BiWIO6 (Pca21), N on O's site / an ML model of the study of a defect (r2SCAN, against HSE06's band edges) (remark: further charges may be stable) / ΔHf of the defect at EF = E_VBM + Eg/2 in its most favorable growth limit: 3.69 eV
Al2Si2O7 (C2/c), N on O's site, in the growth that favours it most / ML-r2SCAN with HSE06 band edges (remark: further charges may be stable) / defect formation energy at mid-gap: 1.88 eV
CeSi3O8 (P-1), Ce on Si's site, in the growth that favours it most / ML-r2SCAN with HSE06 band edges (remark: further charges may be stable) / defect formation energy at mid-gap: 2.19 eV
Au₁₀Te₄S₁₃ (P222₁), Au-on-Te antisite, at the allowed chemical potentials that minimize its formation energy / ML-r2SCAN with HSE06 band edges (remark: further charges may be stable) / defect formation energy at mid-gap: 0.99 eV
Y3CuGeS7 (#173), Cl_S, under the most favorable growth conditions for the defect / ML-r2SCAN with HSE06 band edges (remark: further charges may be stable) / defect formation energy at mid-gap: 0.98 eV
Cu2CdSiTe4 (#121), Ga_Si, under the most favorable growth conditions for the defect / ML-r2SCAN+rVV10 with HSE06 band edges (remark: further charges may be stable) / defect formation energy at mid-gap: -0.05 eV
Ga4SnO7 (#31), Cl_O, under the most favorable growth conditions for the defect / ML-r2SCAN with HSE06 band edges (remark: further charges may be stable) / defect formation energy at mid-gap: 0.50 eV
Tm2S3 (P21/m), Ni on Tm's site / an ML model of the study of a defect (r2SCAN, against HSE06's band edges) (remark: further charges may be stable) / ΔHf of the defect at EF = E_VBM + Eg/2 in its most favorable growth limit: 1.37 eV
YCuSe2 (C2/m), As on Se's site, in the growth that favours it most / ML-r2SCAN with HSE06 band edges (remark: further charges may be stable) / defect formation energy at mid-gap: 1.05 eV
Zr2ON2 (#139), Rh_Zr, under the most favorable growth conditions for the defect / ML-r2SCAN with HSE06 band edges (remark: further charges may be stable) / defect formation energy at mid-gap: 4.81 eV
Cs5TcO4F2 (Amm2), Cs on F's site, in the growth that favours it most / ML-r2SCAN with HSE06 band edges (remark: further charges may be stable) / defect formation energy at mid-gap: 2.02 eV
ordered Ge0.5Si0.5O2 (#152), H_i, under the most favorable growth conditions for the defect / ML-r2SCAN with HSE06 band edges (remark: further charges may be stable) / defect formation energy at mid-gap: 0.91 eV
MgSiAg4GeS7 (#9), H_i, under the most favorable growth conditions for the defect / ML-r2SCAN with HSE06 band edges (remark: further charges may be stable) / defect formation energy at mid-gap: 1.38 eV
ZnBi2Se4 (#82), Zn_Bi, under the most favorable growth conditions for the defect / ML-r2SCAN with HSE06 band edges (remark: further charges may be stable) / defect formation energy at mid-gap: 0.74 eV
MgSe (F-43m), interstitial Li / an ML model of the study of a defect (r2SCAN, against HSE06's band edges) (remark: further charges may be stable) / ΔHf of the defect at EF = E_VBM + Eg/2 in its most favorable growth limit: -0.51 eV
RbYHf2O6 (#10), Cl_O, under the most favorable growth conditions for the defect / ML-r2SCAN with HSE06 band edges (remark: further charges may be stable) / defect formation energy at mid-gap: 0.39 eV
Sr2Al6O11 (#58), La_Sr, under the most favorable growth conditions for the defect / ML-r2SCAN with HSE06 band edges (remark: further charges may be stable) / defect formation energy at mid-gap: -0.87 eV
Pb5Ti5O14 (#1), Na_i, under the most favorable growth conditions for the defect / ML-r2SCAN with HSE06 band edges (remark: further charges may be stable) / defect formation energy at mid-gap: 1.75 eV
MgGa2SiN4 (#121), H_i, under the most favorable growth conditions for the defect / ML-r2SCAN with HSE06 band edges (remark: further charges may be stable) / defect formation energy at mid-gap: 1.61 eV
LuGeSe3 (#14), Se_i, under the most favorable growth conditions for the defect / ML-r2SCAN+rVV10 with HSE06 band edges (remark: further charges may be stable) / defect formation energy at mid-gap: 1.48 eV
SrO3 (#41), F_O / an ML model of the study of a defect (r2SCAN, against HSE06's band edges, with one trapped carrier's self-interaction removed) (remark: further charges may be stable) / ΔHf of the defect at EF = E_VBM + Eg/2 in its most favorable growth limit: -0.10 eV
CaGeO3 (#62), H_i / an ML model of the study of a defect (r2SCAN, against HSE06's band edges) (remark: further charges may be stable) / ΔHf of the defect at EF = E_VBM + Eg/2 in its most favorable growth limit: 0.50 eV
CePaO4 (#166), Cd_Ce / an ML model of the study of a defect (r2SCAN, against HSE06's band edges, with one trapped carrier's self-interaction removed) (remark: further charges may be stable) / ΔHf of the defect at EF = E_VBM + Eg/2 in its most favorable growth limit: 0.57 eV
Mg2ZnS3 (Cc), N on S's site / an ML model of the study of a defect (r2SCAN, against HSE06's band edges) (remark: further charges may be stable) / ΔHf of the defect at EF = E_VBM + Eg/2 in its most favorable growth limit: 1.79 eV